| Compound | Space group | Case | Method | Remark | Result |
|---|---|---|---|---|---|
| orthorhombic HfHo₂ | #63 | (001) surface plane | ML-r2SCAN+rVV10 | - | E_vac − E_F 3.7 eV |
| tetragonal LaMgSn | #139 | (001) surface plane | ML-r2SCAN meta-GGA | - | E_vac − E_F 2.8 eV |
| ZrMo2 on β-Ga2O3(001) | - | - | ML-r2SCAN meta-GGA | - | specific interfacial energy -2.0 J/m² |
| rhombohedral Ru₁₂Ta | #148 | (32̄1̄2) surface plane | an ML model of the study of adsorption in HSE06 (starting from r2SCAN's structures) | - | adsorption energy E_ads of OH calculated with the HSE06 hybrid functional -0.8 eV |
| P-3m1 Ta2C(01-11) on Immm K2PtS2(011) | - | - | ML-r2SCAN+rVV10 | this method failed a lab check | interface separation energy 1.0 J/m² |
| cubic Cu₃LuO₃ | #204 | - | ML-r2SCAN+U and HSE06 | - | ion-clamped dielectric constant 5.4 |
| a-W₀.₅₇Zn₀.₁₈Ti₀.₁₄Na₀.₁₁O₂.₂₃ | - | - | ML-r2SCAN+rVV10 | a learned potential made the glass | E-modulus 45 GPa |
| Zr₅Pb₃/F-terminated diamond(110) interface | - | - | ML-r2SCAN meta-GGA | - | specific interfacial energy -4.4 J/m² |
| amorphous Te35Sb65 | - | - | ML-r2SCAN with HSE06's shift | a learned potential made the glass; this method failed a lab check | predicted E_Tauc 0.3 eV |
| monoclinic ClH₂Se₂Y | #11 | - | ML-r2SCAN meta-GGA | - | optical dielectric constant calculated with r2SCAN 4.6 |
| rhombohedral AlB₂O₆Y | #148 | for T = 300 K | ML-r2SCAN+U | - | lattice thermal conductivity without isotope scattering 12 W/(m K) |
| tetragonal Ag₂GeRaS₄ | #121 | neutral silver vacancy defect, Ag-rich | ML-r2SCAN+rVV10 | - | E_f 0.3 eV |